{"compound": "AlAs2Ni7Sn2", "space_group": "I4/mmm, #139", "method": "ML-r²SCAN", "bulk modulus [GPa]": 125}
{"compound": "orthorhombic PtGeSe(010)/perovskite SrBiO3(10-1) interface", "method": "ML-r²SCAN+rVV10 with HSE06 band edges", "valence band discontinuity ΔEv (positive if higher in the film) [eV]": 0.29}
{"compound": "CaO5SnV", "space_group": "C2/c, #15", "system": "temperature: 300", "method": "ML-r²SCAN", "directionally averaged lattice thermal conductivity κl at 300 K for a monoisotopic composition (Peierls–Boltzmann equation, r2SCAN) [W m-1 K-1]": 2.33}
{"compound": "amorphous La64N19W17", "method": "ML-r²SCAN", "remark": "a learned potential made the glass", "material density [g/cc]": 7.57}
{"compound": "MgO4W", "space_group": "P2/c, #13", "method": "ML-r²SCAN+rVV10", "ΔEf [eV per atom]": -2.71}
{"compound": "CO6Ta2", "space_group": "Cc, #9", "method": "ML-GW (G0W0@r²SCAN)", "estimated energy band gap [eV]": 4.51}
{"compound": "C2/c BeP2(11-1) on Cmcm BaPdS2(110)", "method": "ML-r²SCAN+rVV10 with HSE06 band edges", "valence band discontinuity ΔEv (positive if higher in the film) [eV]": 0.27}
{"compound": "CaAu2Cl8", "space_group": "I-4m2", "method": "ML-r²SCAN", "remark": "without LO-TO splitting", "maximum zone-center phonon frequency (no LO-TO splitting) [cm⁻¹]": 376}
{"compound": "In0.25Ga0.75As0.3125P0.6875/Al0.6875Ga0.3125As0.8125Sb0.1875 interface grown on In0.6875Ga0.3125P(001)", "method": "ML-HSE06+SOC", "remark": "this method failed a lab check", "valence band discontinuity ΔEv (positive if higher in the first layer) [eV]": -0.07}
{"compound": "ordered Cd0.875Zn0.125Te", "space_group": "F-43m, #216", "system": "Sb(Te)", "method": "an ML model of the study of a defect (r²SCAN+rVV10, against HSE06's band edges, with one trapped carrier's self-interaction removed)", "remark": "further charges may be stable", "ΔHf of the defect at EF = E_VBM + Eg/2 in its most favorable growth limit [eV]": 0.63}
{"compound": "amorphous Al66Si21Hf13 oxide", "method": "ML-r²SCAN", "remark": "a learned potential made the glass", "total dielectric constant (electronic + ionic)": 8.6}
{"compound": "As2Ir4Zr", "space_group": "P42/mnm, #136", "method": "ML-LDA", "ΔEf [eV per atom]": -0.42}
{"compound": "Nd3O6Sc(10-14) surface", "space_group": "R-3, #148", "method": "ML-r²SCAN", "remark": "4f levels left out", "E_vac − E_VBM [eV]": 4.53}
{"compound": "CO2Ti6Zn3", "space_group": "F-43m, #216", "method": "ML-r²SCAN", "ρ(300 K) [μΩ·cm]": 145}
{"compound": "Cd3Cu6GeO12Sn2(010) surface", "space_group": "Pmn21, #31", "method": "an ML model of the study of adsorption in HSE06+D4 (starting from r²SCAN's structures)", "HSE06+D4 adsorption energy of hydrogen [eV]": -0.01}
{"compound": "CoO6RbSmW", "space_group": "Pm, #6", "method": "ML-r²SCAN+rVV10", "remark": "4f levels left out", "estimated energy band gap [eV]": 1.15}
{"compound": "Bi in W at 550 K", "method": "ML-r²SCAN", "ΔG_seg at grain boundaries [eV]": -2.33}
{"compound": "Mo(110) on ZrO2(101) (tetragonal zirconia structure)", "method": "ML-r²SCAN+rVV10", "remark": "this method failed a lab check", "work of separation W_sep [J/m²]": 1.90}
{"compound": "Ni3Be on amorphous ZrO2", "method": "ML-r²SCAN", "remark": "a learned potential made the glass; this method failed a lab check", "gate electrode EWF [eV]": 4.33}
{"compound": "AlP0.25As0.75/Al0.5In0.5P interface grown on GaAs0.8125P0.1875(001)", "method": "ML-HSE06+SOC", "remark": "this method failed a lab check", "conduction band discontinuity ΔEc (positive if higher in the second layer) [eV]": 0.12}
{"compound": "B3FO9Ra5", "space_group": "Pnma, #62", "method": "ML-r²SCAN", "me* [m0]": 0.46}
{"compound": "amorphous Te0.61Nb0.27Ti0.07La0.05O2.11", "method": "ML-r²SCAN", "remark": "a learned potential made the glass", "total dielectric constant (electronic + ionic)": 24.8}
{"compound": "NOTa", "space_group": "P21/c, #14", "system": "F(O)", "method": "ML-HSE", "remark": "further charges may be stable", "(+/0) thermodynamic transition level above the valence band edge [eV]": 3.16}
{"compound": "MnPdAuAl", "space_group": "F-43m", "method": "ML-r²SCAN", "intraband plasma frequency [eV]": 7.42}